Neural-network predictions for possibly hypothetical materials.

[ML-r2SCAN+U] Ti9O25 (Pc): effective hole mass = 6.5 m_0
[ML-r2SCAN] KCuUS3 (P1): effective hole mass = 5.9 m_0
[ML-r2SCAN+rVV10] ScGa3N4 (Cm): effective hole mass = 2.10 m_0
[ML-r2SCAN] Fr2TeSeO7 (C2/c): effective hole mass = 10.5 m_0
[ML-HSE06 with spin-orbit coupling where it matters, averaged at 300 K, over all directions] LiTl3Th2Te6 (Pmc21), carriers: holes: average hole effective mass (HSE06) = 0.43 m_0
[ML-r2SCAN+rVV10] C14H12Fe2N2O6 (P21/c): effective hole mass = 19.2 m_0
[ML-r2SCAN] Pb2RuF8 (C2/m): effective hole mass = 11.3 m_0
[ML-r2SCAN+rVV10] Sr3In2As4 (C2/c): effective hole mass = 0.310 m_0
[ML-r2SCAN+rVV10] SrGe2I6 (C2/m): effective hole mass = 1.25 m_0
[ML-r2SCAN] BaSr3Cd2Mo2O12 (R3m): effective hole mass = 2.11 m_0
[ML-r2SCAN] LaPuCd2P2O2 (P4mm): effective hole mass = 1.72 m_0
[ML-r2SCAN] CsLaSi2Te2O12 (P-3): effective hole mass = 7.1 m_0